Estimated by a model fitted to DFT

formula; theory; remark; work of separation [J/m²]
Im-3m Li(110) on P63/mmc Ti3Al(0001); ML-estimated r²SCAN+rVV10; -; 1.99
Mg3Sb2(0001) [P-3m1] covered by KTbS2(0001) [R-3m]; ML-estimated r²SCAN+rVV10; -; 0.57
CuI(10-10) [P63mc] covered by TiGa3(001) [I4/mmm]; ML-estimated r²SCAN+rVV10; this method failed a lab check: work of separation; 1.12
Im-3m V(110) on Fm-3m NdSe(100); ML-estimated r²SCAN+rVV10; -; 2.28
Pm-3m CoGa(110) on P63/mmc PtSb(10-10); ML-estimated r²SCAN+rVV10; -; 1.82
In(110) [I4/mmm] covered by NbAs(103) [I41md]; ML-estimated r²SCAN+rVV10; -; 1.32
Pm-3m YZn(100) on I4mm BaSrTi2O6(110) [perovskite (100)]; ML-estimated r²SCAN+rVV10; this method failed a lab check: work of separation; 2.47
Rb2PbCl6(111) [Fm-3m] covered by CaCrO4(100) [I41/amd]; ML-estimated r²SCAN+rVV10; -; 0.4
RuB2(110) [Pmmn] covered by BaNbO3(100) [Pm-3m]; ML-estimated r²SCAN+rVV10; -; 2.1
AlP(110) [F-43m] covered by Sr3V2O8(01-12) [R-3m]; ML-estimated r²SCAN+rVV10; -; 1.52
Fm-3m Th(100) on Fm-3m LaS(100); ML-estimated r²SCAN+rVV10; -; 1.24
Ge2ON2(110) [Cmc21] covered by TbZn(110) [Pm-3m]; ML-estimated r²SCAN+rVV10; this method failed a lab check: work of separation; 2.97